Estimates, from a fitted model

# ML-estimated forbidden gap [electronvolts]; ML-estimated formation enthalpy [eV/atom]; ML-estimated bulk modulus [GPa]
Mg0.17Hg0.83S = 1.30 -0.46 57
InMgSe3 = 1.96 -0.93 43
P42/mnm Sn0.28Co0.72O2 = 0.85 -1.23 200
Dy0.97Eu0.03ZnPO = 1.96 -2.12 110
GaNaSe2 = 2.93 -1.02 31
Ca2CoNa2O2Se2 = 2.10 -1.92 52
CoO6SSi = 4.20 -1.98 80
Ce3IrO7 = 1.01 -3.04 160
Na2Hg3Se4 = 1.47 -0.57 30
Cl4CuK2 = 1.91 -1.65 18
Sr0.5Ca1.5ZnO2Cu2Se2 = 2.31 -1.68 74
AlS9SbTb4 = 2.22 -1.81 66
YSnS4Ag = 1.65 -1.12 64
GeAs1.92Se0.08 = 1.20 -0.09 36
Fe1.9Ba0.1GeSe4 = 0.74 -0.44 38
Cu2Te0.05Se0.95 = 1.21 -0.20 80
Sn0.72Ca0.28Se = 0.83 -0.90 49
Cd7Cs19H19Hf4N4Se19 = 2.42 -0.86 19
N2Na3Tl = 0.91 0.01 42
AlO8PSe2 = 5.51 -1.89 41
BiGaTe4Tl2 = 0.48 -0.32 25
Sr1.8Ba0.2MgTaO6 = 4.47 -3.30 150
B11Na6O22Rb5 = 5.63 -2.52 40
P21/m AgEuPSe4 = 1.94 -0.83 33
LiAs0.94P0.06Se2 = 1.22 -0.62 26
AgCu3Se2 = 0.71 -0.19 74
Zn0.99Cd0.01S = 3.63 -1.05 76
CdLiN = 1.02 -0.21 100
BaLi2S2Se2Si = 3.61 -1.53 41
Rb10Cd3Ge3Te12S2 = 1.67 -0.85 16
Cu2Fe2Ge4S13 = 1.38 -0.46 39
Cd0.74Hg0.26Se = 0.94 -0.59 51